Surrogate-model predictions

formula & space group & system & method & remark & result \\
\hline
HfO$_2$ (hafnium oxide) & No. 29 & copper at an interstitial site complexed with fluorine at an interstitial site & ML-HSE06 hybrid DFT & shallow levels aren't counted & (2-/4-) charge transition level below the CBM 0.1 eV \\
alpha-Al2O3 & R-3c & F on O's site next to Sn on Al's site & ML-HSE06 hybrid DFT & shallow levels aren't counted & (2-/4-) charge transition level above the VBM 8.02 eV \\
InP (indium phosphide) & No. 216 & platinum interstitial migration, zinc-blende, neutral charge state & estimated r2SCAN meta-GGA & - & migration barrier 0.75 eV \\
anatase (titanium dioxide) & - & scandium at the titanium position complexed with a titanium-site vacancy & ML-predicted HSE06 hybrid DFT & - & complex binding energy for Sc$_\text{Ti}$[-] + V$_\text{Ti}$[4-] ⇌ (Sc$_\text{Ti}$–V$_\text{Ti}$)[5-] (positive means attraction) -0.28 eV \\
4H-silicon carbide & - & nitrogen at the carbon position complexed with sodium at an interstitial site & surrogate HSE06 hybrid DFT & - & complex binding energy for N$_\text{C}$[+] + Na$_\text{i}$[+] ⇌ (N$_\text{C}$–Na$_\text{i}$)[2+] (positive means attraction) -0.52 eV \\
HfZrO$_4$ (HZO) & No. 7 & nitrogen at the oxygen position complexed with sodium at an interstitial site, an ordered alloy & ML-HSE06 hybrid DFT & shallow levels aren't counted & (0/-) charge transition level above the VBM 5.5 eV \\
SiGe & No. 216 & lanthanum interstitial migration, ordered zinc-blende, 3+ charge state & surrogate r2SCAN meta-GGA & - & migration barrier 1.4 eV \\
2H-tungsten diselenide & - & iron at the tungsten position complexed with a tungsten-site vacancy & ML-HSE06 hybrid DFT & shallow levels aren't counted & (0/-) charge transition level above the VBM 0.49 eV \\
wurtzite aluminum nitride & - & iron at the aluminum position complexed with oxygen at the nitrogen position & estimated HSE06 hybrid DFT & shallow levels aren't counted & (+/0) charge transition level below the CBM 3.26 eV \\
alpha-quartz silica & - & iron at the silicon position complexed with rhenium at the silicon position & ML-HSE06 hybrid DFT & shallow levels aren't counted & (0/-) charge transition level above the VBM 5.11 eV \\
monoclinic ZrO2 & P21/c & Ca on Zr's site next to P on Zr's site & ML-HSE06 hybrid DFT & - & complex binding energy for Ca$_\text{Zr}$[2-] + P$_\text{Zr}$[-] ⇌ (Ca$_\text{Zr}$–P$_\text{Zr}$)[3-] (positive means attraction) 0.11 eV \\
silicon-I & - & substitutional silver dopant complexed with a substitutional zinc dopant & ML-predicted HSE06 hybrid DFT & - & complex binding energy for Ag$_\text{Si}$[0] + Zn$_\text{Si}$[-] ⇌ (Ag$_\text{Si}$–Zn$_\text{Si}$)[-] (positive means attraction) 1.69 eV \\
rutile germanium dioxide & - & strontium at the germanium position complexed with hydrogen at an interstitial site & ML-predicted HSE06 hybrid DFT & shallow levels aren't counted & (2+/+) charge transition level above the VBM 0.08 eV \\
wurtzite gallium nitride & No. 186 & strontium at the gallium position complexed with zinc at the gallium position & ML-HSE06 hybrid DFT & shallow levels aren't counted & (+/0) charge transition level above the VBM 0.3 eV \\
InGaZnO$_4$ (IGZO) & No. 10 & hafnium at the indium position complexed with silicon at the indium position, an ordered alloy & ML-estimated HSE06 hybrid DFT & - & complex binding energy for Hf$_\text{In}$[+] + Si$_\text{In}$[+] ⇌ (Hf$_\text{In}$–Si$_\text{In}$)[2+] (positive means attraction) -0.04 eV \\
Ga$_2$O$_3$ (gallium oxide) & No. 12 & palladium interstitial migration, β-phase, 3+ charge state & ML-r2SCAN meta-GGA & - & migration barrier 0.92 eV \\